Rough figures, taken from calculations and perturbed at random

germanium, interstitially diffusing In with charge +1 by approximate HSE06 -> migration enthalpy (in all three dimensions) 1.59 eV
MgO [Fm-3m], As migration by the interstitial mechanism, rock-salt, charge -1 by approximate HSE06 -> migration barrier (in all three dimensions) 0.54 eV
alpha-quartz SiO2, As_Si-Hf_Si complex by approximate HSE06 -> binding energy evaluated at mid-gap 0.03 eV
zinc-blende GaAs, nearest-neighbour configuration of Cu substituting for Ga and S substituting for As by approximate HSE06 -> binding energy (positive if they attract) (Fermi level at the conduction band's bottom) 0.68 eV